Crystal  Space group  Theory  Current spin polarisation P [%]
filled β-manganese Mo3Co2N  -  ML-r2SCAN  9
Mn7Al5Ni4Rh  Cmcm, orthorhombic  ML-r2SCAN  26
Ti3RuZn3Si2  P-62m, hexagonal  ML-r2SCAN  -2
V11Ag2Se17  P-3m1, trigonal  ML-r2SCAN  76